These calculated values have been blurred a little, so none is exact

formula; system; theory; remark; transition level above valence band (-1/-4) [eV]
Hf0.5Zr0.5O2 in hafnia's polar orthorhombic form, with Hf and Zr in alternate (001) planes; complex of silicon at a hafnium site and a hafnium vacancy; approximate HSE06; "the host may rearrange around Si_Hf–v_Hf(-1); Si_Hf–v_Hf(-4) may not be converged"; 1.46